# Learned estimates of DFT results for real and hypothetical materials

KLa(CO3)2 (C2/c) by ML-DFT (r2SCAN) => average electron effective mass 3.9 m0
Rb2BaThS4 (Imma) by ML-r2SCAN+rVV10 => average electron effective mass 0.75 m0
BiCaSbO6 (P42nm) by ML-r2SCAN+U => average electron effective mass 0.30 m0
FrLi2BiS3 (Pmmn) by ML-r2SCAN+rVV10 => average electron effective mass 0.58 m0
Sc2OTe2 (C2/m) by ML-r2SCAN+rVV10 => average electron effective mass 0.71 m0
Sn2H4N8O2Li2 (P21/c) by ML-r2SCAN+rVV10 => average electron effective mass 1.05 m0
Ce2CuAlO6 (P21/c) by ML-r2SCAN+U => average electron effective mass 25.4 m0
K2WCl2F4 (C2/m) by ML-r2SCAN+U => average electron effective mass 22.3 m0